| Compound | Theory | Remark | Hole barrier from the first layer into the second [eV] |
|---|---|---|---|
| Cd0.875Mg0.125Te/AlP0.3125Sb0.6875 on GaAs0.25Sb0.75(110) | ML-HSE06 with spin–orbit coupling | this method failed a lab check | 0.02 |